Calculated results with some random noise added

{"formula": "monoclinic HfO₂", "case": "N(O)–Si(Hf) center", "xc": "approximate HSE", "(+2/+3) thermodynamic transition level above the valence band edge [eV]": 2.27}